W (110)/B2O3 (01−11) / ML-r²SCAN+rVV10 with HSE06 band edges / φBn 3.4 eV
ScNb (Fm-3m), neutral vacant niobium site (Va_{Nb}), μ_Nb at the Nb-rich limit / ML-DFT-r2SCAN / defect formation enthalpy ΔHf 1.4 eV
Mg4EuTe4Se (Cm) / ML-DFT-HSE06 / heat of formation -1.3 eV atom⁻¹
TlNaF4·H2O (C2/c) / ML-DFT-HSE06 / electronic part of the relative permittivity (εel) 2.3